amorphous Zr66Al34 oxynitride with 50% N | ML-r2SCAN meta-GGA (remark: a learned potential made the glass) | static k value: 22.9
Sm2Fe15Al2 in R-3m, (0001) surface | ML-r2SCAN meta-GGA | WF: 3.63 eV